Estimates for ideal, clean interfaces

lanthanum scandate (010) (orthorhombic perovskite type) covered by aluminum (001); estimated r²SCAN+rVV10 (remark: this method failed a lab check: a work of adhesion's change between two substrates); ideal work of separation 1.6 J m⁻²
P63/mmc MoTe2(0001) on Fm-3m Li3Sb(111); estimated r²SCAN+rVV10; ideal work of separation 0.4 J m⁻²
cubic potassium hexachloroplatinate (110) covered by tetragonal tin dioxide (110); estimated r²SCAN+rVV10; ideal work of separation 0.4 J m⁻²
Mg-ended magnesium diboride (0001) (aluminium diboride type) covered by platinum (111); estimated r²SCAN+rVV10 (remark: this method has passed no lab check, and failed one on pairs that react); ideal work of separation 4.3 J m⁻²
cubic HfPdSn (100) covered by cubic lead telluride (100); estimated r²SCAN+rVV10; ideal work of separation 1.7 J m⁻²
orthorhombic disilicon dinitride oxide (110) covered by cubic PtAl (110); estimated r²SCAN+rVV10 (remark: this method failed a lab check: work of separation); ideal work of separation 2.4 J m⁻²
tetragonal iron platinum (001) covered by cubic nickel (111); estimated r²SCAN+rVV10; ideal work of separation 4.6 J m⁻²
tetragonal Ti4O5 (101) covered by orthorhombic Pt3Ge2 (100); estimated r²SCAN+rVV10; ideal work of separation 3.9 J m⁻²